| crystal | space group | functional | density [g/cm³] |
|---|---|---|---|
| zinc indium antimonide (Zn₂InSb₂) | P-3m1 | ML-r²SCAN+rVV10 | 6.58 |